Estimates from a network trained on simulations for materials that may not exist:

We ran ML-r2SCAN with HSE06 band edges on P on Si's site in Si (P63/mmc) (remark: further charges may be stable) and found that its E(+/0) - E_VBM is 0.90 eV.
We ran ML-DFT-HSE06 on tellurium-site iron in Ca2SnTe3 (I4/mmm) (remark: further charges may be stable) and found that its E(+/0) - E_VBM is 0.13 eV.
We ran ML-DFT-HSE06 on antisite tellurium on the beryllium sublattice in Mg3BeTe4 (P-43m) (remark: further charges may be stable) and found that its E(+/0) - E_VBM is 0.75 eV.
We ran ML-DFT-HSE06 on selenium-site bromine in PtGeSe (Pca2_1) (remark: further charges may be stable) and found that its E(+/0) - E_VBM is 0.80 eV.
When an interstitial hydrogen atom in monoclinic lanthanum orthovanadate is calculated with ML-DD-RSH-CAM (remark: further charges may be stable), the E(+/0) - E_VBM is 3.55 eV.
When zinc-site aluminum in MgZnGe2As4 (I-4) is calculated with ML-DFT-HSE06 (remark: further charges may be stable), the E(+/0) - E_VBM is 1.25 eV.
We ran ML-r2SCAN+rVV10 with HSE06 band edges on antisite mercury on the gallium sublattice in MnGa2HgGe6Se10S2 (P-1) (remark: further charges may be stable) and found that its E(+/0) - E_VBM is 0.21 eV.
We ran ML-DD-RSH-CAM on lutetium-site zirconium in YLu2N3 (P-3m1) (remark: further charges may be stable) and found that its E(+/0) - E_VBM is 1.06 eV.
We ran ML-DFT-HSE06 on antisite yttrium on the calcium sublattice in AgCa2YO4 (I-42m) (remark: further charges may be stable) and found that its E(+/0) - E_VBM is 3.13 eV.
When a native oxygen interstitial in magnesium carbonate (R-3c) is calculated with ML-r2SCAN with HSE06 band edges (remark: further charges may be stable), the E(+/0) - E_VBM is 0.94 eV.
When an aluminum monovacancy in GaAl3O6 (R3) is calculated with ML-r2SCAN with HSE06 band edges (remark: further charges may be stable), the E(+/0) - E_VBM is 1.25 eV.
When interstitial H in GeO2 (P-3m1) is calculated with ML-DFT-HSE06 (remark: further charges may be stable), the E(+/0) - E_VBM is 4.54 eV.
We ran ML-DD-RSH-CAM on oxygen-site fluorine in CaZnSi2O6 (C2/c) (remark: further charges may be stable) and found that its E(+/0) - E_VBM is 7.26 eV.
When interstitial P in HoPO4 (I41/amd) is calculated with ML-r2SCAN with HSE06 band edges (remark: further charges may be stable; 4f levels left out), the E(+/0) - E_VBM is 4.38 eV.
When a nitrogen monovacancy in CuN4H12I4 (C2/m) is calculated with ML-r2SCAN with HSE06 band edges (remark: further charges may be stable), the E(+/0) - E_VBM is 0.72 eV.
When indium-site tin in InGaAs2 (P-4m2) is calculated with ML-r2SCAN+rVV10 with HSE06 band edges (remark: further charges may be stable), the E(+/0) - E_VBM is 0.69 eV.
We ran ML-r2SCAN with HSE06 band edges on beryllium-site aluminum in zinc blende beryllium telluride (remark: further charges may be stable) and found that its E(+/0) - E_VBM is 2.48 eV.
When W on Sb's site in Ca3SbN (P63/mmc) is calculated with ML-DFT-HSE06 (remark: further charges may be stable), the E(+/0) - E_VBM is 0.45 eV.
When antisite indium on the carbon sublattice in ScIn3C3 (P6_3/mmc) is calculated with ML-DFT-HSE06 (remark: further charges may be stable), the E(+/0) - E_VBM is 0.53 eV.
When an interstitial hydrogen atom in orthorhombic perovskite strontium zirconium trioxide (Pnma) is calculated with ML-r2SCAN with HSE06 band edges (remark: further charges may be stable), the E(+/0) - E_VBM is 4.43 eV.
We ran ML-r2SCAN+rVV10 with HSE06 band edges on indium-site oxygen in In2AsP (R3m) (remark: further charges may be stable) and found that its E(+/0) - E_VBM is 0.62 eV.
We ran ML-r2SCAN with HSE06 band edges on oxygen-site nitrogen in Sr4Ta2O9 (P6_3/m) (remark: further charges may be stable) and found that its E(+/0) - E_VBM is 1.73 eV.
When mercury-site lanthanum in MgHg3TeSe3 (Im-3) is calculated with ML-DFT-HSE06 (remark: further charges may be stable), the E(+/0) - E_VBM is 0.85 eV.
When S vacancy in Tl3AsS3 (R3m) is calculated with ML-DFT-HSE06 (remark: further charges may be stable), the E(+/0) - E_VBM is 0.92 eV.
We ran ML-DFT-HSE06 on magnesium-site vanadium in Mg2HgZnSe4 (I-42m) (remark: further charges may be stable) and found that its E(+/0) - E_VBM is 1.51 eV.
We ran ML-DFT-HSE06 on mercury-site neodymium in HgZnS2 (P-4m2) (remark: further charges may be stable; 4f levels left out) and found that its E(+/0) - E_VBM is 1.54 eV.
We ran ML-r2SCAN with HSE06 band edges on an oxygen monovacancy in AcLa3W2O14 (Pccm) (remark: further charges may be stable) and found that its E(+/0) - E_VBM is 1.46 eV.
We ran ML-DFT-HSE06 on sulfur-site chlorine in BaY2Si2S8 (Cc) (remark: further charges may be stable) and found that its E(+/0) - E_VBM is 3.08 eV.
When silicon-site phosphorus in Al2Si2O7 (C2/c) is calculated with ML-r2SCAN with HSE06 band edges (remark: further charges may be stable), the E(+/0) - E_VBM is 5.67 eV.
When antisite gallium on the copper sublattice in CuMgGaSe3 (Cm) is calculated with ML-r2SCAN with HSE06 band edges (remark: further charges may be stable), the E(+/0) - E_VBM is 1.11 eV.
We ran ML-DFT-HSE06 on titanium-site tantalum in BT4 (Pmmn) (remark: further charges may be stable) and found that its E(+/0) - E_VBM is 4.01 eV.
When F on Se's site in HfSe2 (P-3m1) is calculated with ML-DFT-HSE06 (remark: further charges may be stable), the E(+/0) - E_VBM is 1.14 eV.